Approximate values from a learned model for materials that may not exist (not first-principles results):

[ML-DFT (r2SCAN)] Hg5Pd2 [P4/mbm]: Drude plasma energy ħΩ_p = 5.31 eV